Estimated by a model fitted to DFT

ML-estimated HSE06 predicts that the C_i-H_i pair in ferroelectric orthorhombic HfO2 has a binding energy (positive if they attract) (C_i(+4) + H_i(+1) → C_i–H_i(+5)) of -0.42 eV.
ML-HSE06 predicts that Nb migration by the interstitial mechanism in SiC [P63mc] (4H, charge +1) has a hopping barrier for long-range diffusion of 2.8 eV.
ML-r2SCAN gives Cr migration by the interstitial mechanism in Al2O3 [R-3c] (corundum, charge +2) a migration enthalpy of 3.77 eV.